Si0.0588Sn0.0012Ge0.9Sb0.04 features an ML-estimated direct band gap of 0.60 electronvolts.